Estimated by a model fitted to DFT

Compound	Theory	Remark	Work of separation [J/m²]
YIr2(111) (Fd-3m)/Nb(110) (Im-3m) interface	ML-r²SCAN+rVV10	-	4
CuBS2(110) (I-42d)/Au2O3(110) (Fdd2) interface	ML-r²SCAN+rVV10	-	2.2
Nb2Se(001) (C2/m)/WC(10-10) (P-6m2) interface	ML-r²SCAN+rVV10	-	1.9
SrAs(10-10) (P-62m)/CaS(100) (Fm-3m) interface	ML-r²SCAN+rVV10	-	0.7
ScAlN2(110) (Pmc21) [wurtzite (10-10)]/CuGaTe2(110) (I-42d) interface	ML-r²SCAN+rVV10	-	0.9
Pm-3m HfIr3(111) on Cmcm KCuO2(110)	ML-r²SCAN+rVV10	this method failed a lab check: work of separation	1.7
Ba(110) on B-ended NbB2(0001) (aluminium diboride structure)	ML-r²SCAN+rVV10	this method has passed no lab check, and failed one on pairs that react	2.8
F-43m YPtSb(110) on Fm-3m NaI(100)	ML-r²SCAN+rVV10	-	0.5
R-3m BaTiF6(01-12) on Fm-3m SrTe(100)	ML-r²SCAN+rVV10	-	0.5
P63/mmc Ti2AlN(0001) on R-3m Bi2Te3(0001)	ML-r²SCAN+rVV10	this method failed a lab check: work of separation	2.5
Fm-3m Au(100) on Fm-3m K2Se(110)	ML-r²SCAN+rVV10	this method failed a lab check: work of separation	0.9
Ni2In3(10-10) (P-3m1)/Hf(0001) (P63/mmc) interface	ML-r²SCAN+rVV10	-	3.7
MoSi2(101) (I4/mmm)/As2Te3(100) (C2/m) interface	ML-r²SCAN+rVV10	this method failed a lab check: work of separation	1.3
MgCN2(01-12) (R-3m)/BaMg2Bi2(10-11) (P-3m1) interface	ML-r²SCAN+rVV10	-	0.5
YIr2(100) (Fd-3m)/La2Si2O7(011) (P21/c) interface	ML-r²SCAN+rVV10	this method failed a lab check: work of separation	2.2
LaZn(110) (Pm-3m)/Ti3AlC2(0001) (P63/mmc) interface	ML-r²SCAN+rVV10	-	2.7
TbHg(111) (Pm-3m)/LaZn(100) (Pm-3m) interface	ML-r²SCAN+rVV10	-	2.2
ScB2(0001) (P6/mmm)/Ru(0001) (P63/mmc) interface	ML-r²SCAN+rVV10	-	5.7
Cr2AlC(0001) (P63/mmc)/CaSnO3(100) (Pnma) interface	ML-r²SCAN+rVV10	this method failed a lab check: work of separation	3.1
Mg4Nb2O9(0001) (P-3c1)/Cr2O3(0001) (R-3c) interface	ML-r²SCAN+rVV10	-	2.8
ScGe(010) (Cmcm)/RbBr(100) (Fm-3m) interface	ML-r²SCAN+rVV10	this method failed a lab check: work of separation	0.3
MoO3(100) (Pnma)/SrWO4(112) (I41/a) interface	ML-r²SCAN+rVV10	-	0.4
Al(001)/fluorite-structured CaF2(111)	ML-r²SCAN+rVV10	this method failed a lab check: a work of adhesion's change between two substrates	0.3
R-3m RbErO2(10-14) on Fm-3m K2SiF6(110)	ML-r²SCAN+rVV10	-	0.4
I4/mmm Mn3Ga(001) on R-3m B6O(01-12)	ML-r²SCAN+rVV10	this method failed a lab check: work of separation	3.5
Cu3Au(111) on Ti-ended Ti3SiC2(0001) (312 MAX structure)	ML-r²SCAN+rVV10	this method has passed no lab check, and failed one on pairs that react	4.1
LaGa2(0001) (P6/mmm)/ZrO2(111) (Fm-3m) interface	ML-r²SCAN+rVV10	this method failed a lab check: work of separation	1.4
Pnma PbBi2S4(001) on F-43m ZnSe(100)	ML-r²SCAN+rVV10	-	0.5
Ru5Si3(110) (Pbam)/BaB2Se6(001) (Cmce) interface	ML-r²SCAN+rVV10	this method failed a lab check: work of separation	1.7
I41/amd YSi2(101) on P-3m1 CaI2(0001)	ML-r²SCAN+rVV10	this method failed a lab check: work of separation	0.4
Nb(110)/MnP-structured IrSi(011)	ML-r²SCAN+rVV10	this method has passed no lab check, and failed one on pairs that react	4.2
Ti2InN(0001) (P63/mmc)/Na3P(0001) (P63/mmc) interface	ML-r²SCAN+rVV10	this method failed a lab check: work of separation	0.8